Surrogate-model predictions:

1. amorphous La71Y15Ti14 oxide: ML-r²SCAN+rVV10 (remark: a learned potential made the glass) Young's modulus (Y) 86 GPa
2. amorphous Al68Si21Y11 oxide: ML-r²SCAN+rVV10 (remark: a learned potential made the glass) Young's modulus (Y) 124 GPa
3. Si-Zn-Sr-O glass (cation ratio Si:Zn:Sr = 65:28:7): ML-r²SCAN+rVV10 (remark: a learned potential made the glass) Young's modulus (Y) 64 GPa
4. Hf-Al-La-Nb-O glass (cation ratio Hf:Al:La:Nb = 50:18:16:16): ML-r²SCAN+rVV10 (remark: a learned potential made the glass) Young's modulus (Y) 122 GPa
5. germanium-arsenic-sulfur glass (61 at.% Ge, 21 at.% As and 18 at.% S): ML-r²SCAN+rVV10 (remark: a learned potential made the glass) Young's modulus (Y) 58 GPa
6. amorphous Sc94Mo6 oxynitride with 40% N: ML-r²SCAN+rVV10 (remark: a learned potential made the glass) Young's modulus (Y) 147 GPa
7. Mg/Si-doped B₂O₃ glass (16 cation % Mg and 8 cation % Si): ML-r²SCAN+rVV10 (remark: a learned potential made the glass) Young's modulus (Y) 44.9 GPa
8. amorphous Fe53Si19B18Al10: ML-DFT (r2SCAN) (remark: a learned potential made the glass; the modulus is about 15% above a fully relaxed glass's) Young's modulus (Y) 178 GPa
9. Zn/Ba-doped WO₃ glass (14 cation % Zn and 5 cation % Ba): ML-r²SCAN+rVV10 (remark: a learned potential made the glass) Young's modulus (Y) 37.7 GPa
10. Al-Ti-Si-O glass (cation ratio Al:Ti:Si = 60:20:20): ML-r²SCAN+rVV10 (remark: a learned potential made the glass) Young's modulus (Y) 126 GPa
11. In-Sn-Na-W-O glass (cation ratio In:Sn:Na:W = 39:27:27:7): ML-r²SCAN+rVV10 (remark: a learned potential made the glass) Young's modulus (Y) 86 GPa
12. germanium-phosphorus-selenium-sulfur glass (15 at.% Ge, 11 at.% P, 57 at.% Se and 17 at.% S): ML-r²SCAN+rVV10 (remark: a learned potential made the glass) Young's modulus (Y) 13.1 GPa
13. amorphous Ta74Mg26 oxide: ML-r²SCAN+rVV10 (remark: a learned potential made the glass) Young's modulus (Y) 100 GPa
14. Zr-Ti-Ta-O glass (cation ratio Zr:Ti:Ta = 45:32:23): ML-r²SCAN+rVV10 (remark: a learned potential made the glass) Young's modulus (Y) 121 GPa
15. W-K-O glass (cation ratio W:K = 55:45): ML-r²SCAN+rVV10 (remark: a learned potential made the glass) Young's modulus (Y) 26.4 GPa
16. Ba/Ta-doped Al₂O₃ glass (7 cation % Ba and 6 cation % Ta): ML-r²SCAN+rVV10 (remark: a learned potential made the glass) Young's modulus (Y) 135 GPa